## MnCoLaO6 (space group #149)
ML-r2SCAN+U results
isochoric specific heat at 298 K: 0.475 J/(g K)

## SeHg3O3Cl (space group #217)
ML-r2SCAN+rVV10 results
isochoric specific heat at 298 K: 0.228 J/(g K)

## NbIn2FeO8 (space group #65)
ML-r2SCAN+U results
isochoric specific heat at 298 K: 0.467 J/(g K)

## Sc4C3 (space group #12)
ML-r²SCAN results
isochoric specific heat at 298 K: 0.638 J/(g K)

## Sn2CaMgO6 (space group #2)
ML-r²SCAN results
isochoric specific heat at 298 K: 0.480 J/(g K)

## TiU2Ca3Na2O12 (space group #2)
ML-r²SCAN results
isochoric specific heat at 298 K: 0.460 J/(g K)

## Sn2NiFeNb2 (space group #122)
ML-r²SCAN results
isochoric specific heat at 298 K: 0.256 J/(g K)

## Sn2Ga2TeAs2Se (space group #4)
ML-r2SCAN+rVV10 results
isochoric specific heat at 298 K: 0.259 J/(g K)

## RhGaMnO6 (space group #105)
ML-r²SCAN results
isochoric specific heat at 298 K: 0.497 J/(g K)

## GaInSrF6 (space group #5)
ML-r2SCAN+U results
isochoric specific heat at 298 K: 0.508 J/(g K)

## Rb2AgAs (space group Cmcm)
ML-r2SCAN+rVV10 results
isochoric specific heat at 298 K: 0.276 J/(g K)

## BaSiZnO6 (space group #149)
ML-r²SCAN results
isochoric specific heat at 298 K: 0.505 J/(g K)

## Ni2ZrMgSb2 (space group #122)
ML-r²SCAN results
isochoric specific heat at 298 K: 0.295 J/(g K)

## VZnLa2O6 (space group #14)
ML-r2SCAN+U results
isochoric specific heat at 298 K: 0.416 J/(g K)

## PbSe2O6 (space group #14)
ML-r²SCAN results
isochoric specific heat at 298 K: 0.368 J/(g K)

## AlRb3O3 (space group #14)
ML-r²SCAN results
isochoric specific heat at 298 K: 0.444 J/(g K)